Machine-learning estimates for materials that may not exist (not simulated directly)

Task: estimate the ML-r2SCAN+rVV10 result for WSe2 monolayer/In(001).
Answer: unrelaxed W_sep 0.37 J m-2

Q: What does ML-r2SCAN+rVV10 give for monolayer InSe on Ir(110)?
A: The unrelaxed W_sep is 2.06 J m-2.

Task: estimate the ML-r2SCAN+rVV10 result for PbI2 monolayer/TiTe2.
Answer: unrelaxed W_sep 0.20 J m-2

Task: estimate the ML-r2SCAN+rVV10 result for Bi2Se3 monolayer/RhTe2.
Answer: unrelaxed W_sep 0.30 J m-2

Q: What does ML-r2SCAN+rVV10 give for HfS2 monolayer/IrTe2?
A: The unrelaxed W_sep is 0.26 J m-2.

Task: estimate the ML-r2SCAN+rVV10 result for MoSSe monolayer (S side down)/AuAl2(111).
Answer: unrelaxed W_sep 0.76 J m-2

Q: What does ML-r2SCAN+rVV10 give for MoS2 monolayer/TiS2?
A: The unrelaxed W_sep is 0.28 J m-2.

Q: What does ML-r2SCAN+rVV10 give for WSSe monolayer (Se side down)/Sb(0001)?
A: The unrelaxed W_sep is 0.25 J m-2.

Q: What does ML-r2SCAN+rVV10 give for MoS2 monolayer/Ti(10-11)?
A: The unrelaxed W_sep is 3.86 J m-2.

Q: What does ML-r2SCAN+rVV10 give for monolayer α-In2Se3 (octahedral In down) on Cd(10-10)?
A: The unrelaxed W_sep is 0.52 J m-2.

Task: estimate the ML-r2SCAN+rVV10 result for ZrS3 monolayer/Mg(0001).
Answer: unrelaxed W_sep 2.63 J m-2

Task: estimate the ML-r2SCAN+rVV10 result for monolayer PdSe2 on CuZn(110).
Answer: unrelaxed W_sep 1.86 J m-2